Properties predicted by machine learning for real and hypothetical materials (not calculations)

[ML-r²SCAN, quasi-harmonic to first order] tetragonal Cr4Co3Cu3 [I4_1md]: αV/3 at 300 K (r2SCAN) = 13 ppm/°C
[ML-r²SCAN, quasi-harmonic to first order] tetragonal Lu2Ta2Al2ZnO12 [I4_1/amd]: αV/3 at 300 K (r2SCAN) = 6 ppm/°C